# Machine-learning estimates for known or invented materials

ML-RPBE run on K2Zn2O7(111) slab in Fd-3m, no. 227 finished: RPBE-calculated adsorption energy E_ads for OH = 0.7 eV
an ML model of the study of adsorption in HSE06+D4 (starting from r2SCAN's structures) run on BaPdBi in P63/mmc, (10-12) surface finished: E_ads(N) from HSE06+D4 = 1.1 eV
ML-RPBE run on LiRhZnSi(331) slab in F-43m, no. 216 finished: energy of oxygen adsorption with the revised Perdew–Burke–Ernzerhof (RPBE) functional = -0.7 eV
an ML model of the study of adsorption in HSE06+D4 (starting from r2SCAN+rVV10's structures) run on Pd3As(010) slab in Cmcm, no. 63 finished: energy of adsorption of CO from the D4-corrected HSE06 hybrid functional = -1.6 eV
an ML model of the study of adsorption in HSE06+D4 (starting from r2SCAN's structures) run on Pt15InSn4(115) slab in P4/mmm, no. 123 finished: energy of adsorption of CO from the D4-corrected HSE06 hybrid functional = -2.2 eV
ML-RPBE run on Sr3Ni3Mg4(10-11) slab in R3m, no. 160 finished: RPBE-calculated adsorption energy E_ads for CO = -1.7 eV
ML-DFT (r2SCAN) run on Ni2GeP(010) slab in Pbca, no. 61 finished: r²SCAN adsorption energy of O = 0.2 eV
ML-DFT (r2SCAN) run on Ag2Sr3(0001) slab in R-3m, no. 166 finished: r²SCAN adsorption energy of O = -2.4 eV
an ML model of the study of adsorption in HSE06+D4 (starting from r2SCAN's structures) run on Ce2Mn2C3(31-1) slab in C2/m, no. 12 finished: E_ads(H) from HSE06+D4 = -1.0 eV
ML-RPBE run on CaRuIn(101) slab in Pnma, no. 62 finished: energy of sulfur adsorption with the revised Perdew–Burke–Ernzerhof (RPBE) functional = -2.3 eV
ML-DFT (r2SCAN) run on SnAu5(001) slab in C2/m, no. 12 finished: H2O adsorption energy (r2SCAN) = -0.4 eV
an ML model of the study of adsorption in HSE06 (starting from r2SCAN's structures) run on Sr4MnIr3O12(100) slab in P-1, no. 2 finished: Ead of F using HSE06 = -0.6 eV
ML-DFT (r2SCAN) run on Ti4MnN2(010) slab in Cmcm, no. 63 finished: CO adsorption energy (r2SCAN) = -3.1 eV
ML-RPBE run on BeZn3Al4Sb4Te4(11-20) slab in R3m, no. 160 finished: RPBE-calculated adsorption energy E_ads for CO = -0.5 eV
an ML model of the study of adsorption in HSE06 (starting from r2SCAN's structures) run on Sc3Mn2Si3(021) slab in Cmcm, no. 63 finished: Ead of N using HSE06 = -1.6 eV
ML-RPBE run on ErGa7O12(110) slab in P-1, no. 2 finished: energy of hydrogen adsorption with the revised Perdew–Burke–Ernzerhof (RPBE) functional = 0.8 eV
an ML model of the study of adsorption in HSE06 (starting from r2SCAN's structures) run on PtGaSn in F-43m, (331) surface finished: Ead of F using HSE06 = -0.6 eV
ML-RPBE run on Ti4Cu2O in Fd-3m, (111) surface finished: energy of hydrogen adsorption with the revised Perdew–Burke–Ernzerhof (RPBE) functional = -1.0 eV
ML-RPBE run on Rh3Mg6ReZn8Ge9(100) slab in Imm2, no. 44 finished: energy of hydrogen adsorption with the revised Perdew–Burke–Ernzerhof (RPBE) functional = -0.3 eV
an ML model of the study of adsorption in HSE06 (starting from r2SCAN's structures) run on Rh2Pd5Au6Hg2Ni12(010) slab in Cmmm, no. 65 finished: Ead of H using HSE06 = 0.0 eV
ML-DFT (r2SCAN) run on Zr6Tc3Ru3Pt2Au3(113) slab in P4/mmm, no. 123 finished: r²SCAN adsorption energy of N = -1.8 eV
ML-DFT (r2SCAN) run on Ti2Fe2CoPtAl2 in P-4m2, (111) surface finished: r²SCAN adsorption energy of Cl = -2.3 eV
ML-RPBE run on Zn3GePd23Au2(10-10) slab in P63mc, no. 186 finished: energy of nitrogen adsorption with the revised Perdew–Burke–Ernzerhof (RPBE) functional = 0.8 eV
an ML model of the study of adsorption in HSE06+D4 (starting from r2SCAN's structures) run on LiRhCdSn(331) slab in F-43m, no. 216 finished: energy of adsorption of OH from the D4-corrected HSE06 hybrid functional = -0.8 eV